Surrogate-model predictions

Formula; Method; Remark; Work of separation [J/m²]
Pm-3m FeNi3(100) on Cmc21 SrBi2Ta2O9(100); estimated r2SCAN+rVV10; this method failed a lab check: work of separation; 2.2
R-3m Pt3Te4(0001) on P21/c LaVO4(010); estimated r2SCAN+rVV10; this method failed a lab check: work of separation; 0.3
interface between CoAl(110) and LiF(110); estimated r2SCAN+rVV10; this method failed a lab check: a work of adhesion's change between two substrates; 0.7
P42/mnm SnO2(100) on I4/mmm Ba2HfS4(001); estimated r2SCAN+rVV10; -; 1
fluorite-type PtIn2(110)/WC-type ZrTe(10-11) stack; estimated r2SCAN+rVV10; -; 1.9
tetragonal Mo3B2(100)/tetragonal Ti5Si4(101) stack; estimated r2SCAN+rVV10; -; 4.6
orthorhombic Zr3AlN(010)/CsCl-type TbMg(110) stack; estimated r2SCAN+rVV10; -; 2.5
cubic Co2MnGa(100)/cubic TiN(100) stack; estimated r2SCAN+rVV10; -; 2.9
interface between TiN(001) and Al2SiO5(001); estimated r2SCAN+rVV10; this method failed a lab check: a work of adhesion's change between two substrates; 0.9
orthorhombic Nb2B3(010)/tetragonal HfH2(112) stack; estimated r2SCAN+rVV10; -; 3.8
cubic ZrC(100)/orthorhombic Ti9Se2(010) stack; estimated r2SCAN+rVV10; -; 2.6
cubic GaAs(110)/orthorhombic Sr2In2O5(100) stack; estimated r2SCAN+rVV10; -; 1.7
face-centered cubic Pb(100)/cubic BaS(100) stack; estimated r2SCAN+rVV10; this method failed a lab check: work of separation; 0.4
tetragonal TaP(101)/cubic Fe(100) stack; estimated r2SCAN+rVV10; -; 4.1
hexagonal TiSe(10-10)/cubic PdCu3(111) stack; estimated r2SCAN+rVV10; -; 1.8
orthorhombic AuSn4(001)/tetragonal Nb3B2(100) stack; estimated r2SCAN+rVV10; -; 2.7
orthorhombic Cu2SnTe3(121)/cubic TiRu(110) stack; estimated r2SCAN+rVV10; -; 2.4
tetragonal KGa3(112)/rhombohedral NaRhO2(10-14) stack; estimated r2SCAN+rVV10; -; 1.4
hexagonal Ru2B3(10-11)/413 MAX phase AlTi4N3(0001) stack; estimated r2SCAN+rVV10; -; 5.8
Fd-3m LaPt2(111) on P42/mnm SnO2(101); estimated r2SCAN+rVV10; this method failed a lab check: work of separation; 3.6
orthorhombic CdP2(110)/defect chalcopyrite ZnAl2Se4(100) stack; estimated r2SCAN+rVV10; -; 0.2
tetragonal Zr3Te(100)/tetragonal ZnGa2Se4(100) stack; estimated r2SCAN+rVV10; this method failed a lab check: work of separation; 2.2
Au(001) on BaSO4(100) (baryte structure); estimated r2SCAN+rVV10; this method failed a lab check: a work of adhesion's change between two substrates; 0.4
Cmcm VB(010) on Pnnm CrB4(100); estimated r2SCAN+rVV10; -; 6.1